Estimates, from a fitted model

compound | ML-estimated microhardness [GPa]
CeRuGe3: 4.0
PtMoTiVZr: 7.0
ScCo3: 3.8
CsAs4: 1.6
CdRu2: 2.9
Ta0.9W0.1Si: 14
Cu6N5: 3.3
NiMo3: 9
FeSi0.8Bi0.2: 7.9
NiYbC1.8Si0.2: 9
Rb4GdRe3O14: 2.6
Cu1.1Pt0.83Pd0.14Bi0.97S2.7232Se0.2368: 1.5
BaGa2SiSe6: 4.2
Y4ErV: 1.2
Hf2.28Co2Ga0.72 (P4_2/mnm, no. 136): 9
Tl8.55K0.45TbTe6: 1.0
Zr0.59Hf0.41C: 24
BaGd3Zr6Hg: 2.2
Ta0.08Cr0.92N: 23
Si2Ti3Ge: 12
Nb0.9Rh0.1: 4.1
As2Be3 (I4_1/acd, no. 142): 7.8
YN2C2: 3.6
Sr0.6Ba0.4Mg2P2: 4.8
PtCr2S4: 4.9
CeCu2SiAgS4: 3.7
Zr0.93Cd0.07O2: 11
HfCo2Si2: 11
LuV6Ge6: 8
LaNi13: 3.8
MoC: 23